Task: estimate the ML-r2SCAN+rVV10 shifted to the HSE06 gap result for TlAuI<sub>6</sub> (P-1).
Answer: 589 nm birefringence 1.3

Q: What does ML-r2SCAN shifted to the HSE06 gap give for Cs<sub>2</sub>KHgH<sub>5</sub> (I4/mcm)?
A: The 589 nm birefringence is 0.03.